Neural-network predictions for known or invented materials:

At the ML-HSE06 level, LaBiZnO4 [Pca2_1] shows an estimated band gap E_g of 2.94 eV.
At the ML-DD-RSH-CAM with spin-orbit coupling level, Ca2WSeO8 [Pnc2] shows an estimated band gap E_g of 6.34 eV.
According to ML-HSE06, ScGaAl2O6 [C2/c] has an estimated band gap E_g of 5.64 eV.
At the ML-HSE06 level, Sr2AgSn2 [C2/m] shows an estimated band gap E_g of 0.00 eV.
At the ML-HSE06 level, MgBeSiSe4 [I-4] shows an estimated band gap E_g of 3.52 eV.
At the ML-HSE06 level, Cr3(PO4)4 [Cccm] shows an estimated band gap E_g of 0.04 eV.
According to ML-GW (G₀W₀@HSE06), Mg2CdSe3 [Cc] has an estimated band gap E_g of 3.80 eV.
According to ML-HSE06, Tl2Zn3S4 [C222] has an estimated band gap E_g of 2.18 eV.